Mg3RhAu (space group Fmmm) by ML-r2SCAN → intraband plasma frequency 5.4 eV